Crystal  Space group  Method  Unscreened plasma energy (minimum over polarisation directions) [eV]
TaNb₁₂Ir₃  Pmmm, #47  ML-DFT (r2SCAN)  3.12
Zr₃Au₂Zn₇  R3̄m, #166  ML-DFT (r2SCAN)  3.36
PdFe₂Bi  Imma, #74  ML-DFT (r2SCAN)  3.68
ScZnGa  Pnma, #62  ML-DFT (r2SCAN)  3.40
LaRhAs₂  Cmcm, #63  ML-DFT (r2SCAN)  2.40
Ca₂PdAl₁₂  P4/nbm, #125  ML-DFT (r2SCAN)  2.76
KSi2B2Pt7  C2/m  ML-DFT (r2SCAN)  2.39
Sr3Co2Si3  P-3  ML-DFT (r2SCAN)  1.26
Bi₃Au₁₂Zn  P4/mmm, #123  ML-DFT (r2SCAN)  4.70
La₃YAl₈  R3m, #160  ML-DFT (r2SCAN)  2.89
Ti₃CoAu₂  P4/mmm, #123  ML-DFT (r2SCAN)  2.67
MgCu5Al2  P4/mmm  ML-DFT (r2SCAN)  8.02
MgIrPd₂  Cmcm, #63  ML-DFT (r2SCAN)  3.47
Zr₃P  I4̄, #82  ML-DFT (r2SCAN)  1.33
Ni₆Ga₂C  P4/mmm, #123  ML-DFT (r2SCAN)  2.85
CoMoAl₄  C2/m, #12  ML-DFT (r2SCAN)  1.80
SnPdAs4  P21/c  ML-DFT (r2SCAN)  2.53
Nb6IrGa  I4/mmm  ML-DFT (r2SCAN)  3.29
Sc2Fe2Pt2ZnAl  P-4m2  ML-DFT (r2SCAN)  2.70
Y6ThZn6B4P9  Cmm2  ML-DFT (r2SCAN)  1.03
BaTi₃HPt₄C₂₀  R3̄m, #166  ML-DFT (r2SCAN)  1.35
ScNb₂Ga₂  P3̄1m, #162  ML-DFT (r2SCAN)  2.86
Y₄Co₂Pd  R3̄m, #166  ML-DFT (r2SCAN)  2.55
Sr₂Au₄RhAl₃  P4̄m2, #115  ML-DFT (r2SCAN)  3.11